Estimates, from a fitted model

For each compound: ML-estimated volume per atom [Å³]; ML-estimated Debye temperature [K]; ML-estimated Young modulus [gigapascals]
Sn3Sr, 28.2 196 53
As5H6O4Sr, 14.90 233 29.9
YMnSn2, 22.3 255 89
SnH6C3I3LiO, 18.70 152 13.4
AuIO, 22.7 138 33.8
Ga1.7Al0.3S3, 21.5 318 65
GdLi8NaO20Re4, 11.66 378 87
DyH6C6BrO2 (No. 2), 11.90 258 24.7